- Zn3SeTe2 (Fdd2), Se on Zn's site: ML-HSE (remark: further charges may be stable) (+/0) CTL above the VBM 0.3 eV
- As₂O₁₃S₄Sn (P42₁2): ML-r2SCAN, quasi-harmonic to first order average linear CTE at room temperature (r2SCAN) 21 ppm/K
- Fr₄Se₄Ti (I4̄2m), neutral selenium-site vacancy, Se-rich conditions: ML-r2SCAN+rVV10 energy of formation 4.3 eV
- C₄CdO₄ (I4/mcm): ML-HSE predicted energy gap 3.4 eV
- MgSb2S6 (P42/mnm), neutral Sb vacancy, Sb-rich: ML-r²SCAN energy of formation 3.1 eV
- Mg2NbBO6 (Pnma), neutral O vacancy, O-rich: ML-r2SCANh energy of formation 6.5 eV
- InAlSb2 (I-42m), (110) surface, from the bulk band edges: ML-HSE ionisation energy 5.0 eV
- Ag₃GeSr (P4/nmm), diffusion of interstitial silver, path: the easiest: ML-r2SCAN on a learned potential's paths E_mig 0.0 eV